According to ML-DFT (PBEsol), a triclinic CaEu<sub>8</sub>Sc<sub>7</sub>Zn<sub>4</sub>O<sub>26</sub>(201) slab (P-1, #2) has an E<sub>vac</sub> − E<sub>F</sub> of 3.62 eV.
At the ML-r²SCAN+rVV10 with HSE06 band edges level, rhombohedral alumina (01-12) covered by orthorhombic indium phosphate (010) shows a VBO (InPO<sub>4</sub> − Al<sub>2</sub>O<sub>3</sub>) of -0.31 eV.
At the ML-HSE06 hybrid DFT level, the F<sub>i</sub> defect in triclinic HI<sub>2</sub>O<sub>5</sub>F (P1, #1) (remark: further charges may be stable) shows a (0/-1) defect level above the top of the valence band of 1.61 eV.
At the ML-r²SCAN+rVV10 level, tetragonal Ag<sub>4</sub>Ge<sub>4</sub>O<sub>4</sub>S<sub>5</sub> (I4/mmm, #139) shows an estimated band gap E<sub>g</sub> of 0.00 eV.
At the ML-r2SCAN meta-GGA level, tetragonal Cu<sub>14</sub>Si<sub>8</sub>Ni<sub>5</sub>Au<sub>7</sub> (I4/mmm, #139) shows an estimated band gap E<sub>g</sub> of 0.00 eV.
According to ML-r²SCAN+rVV10 with HSE06 band edges, a face-centered cubic gold (111) contact to hexagonal copper aluminum oxide (10-10), coincidence cell 3 (remark: this method failed a lab check) has an n-type Schottky barrier of 1.84 eV.
According to ML-r2SCAN meta-GGA, orthorhombic YCr<sub>2</sub>Tc<sub>2</sub>Co (Pmma, #51) has a compression modulus of 139 GPa.
According to ML-HSE06 hybrid DFT, monoclinic Mn<sub>3</sub>Ti(PO<sub>4</sub>)<sub>4</sub> (Pm, #6) has an estimated band gap E<sub>g</sub> of 1.56 eV.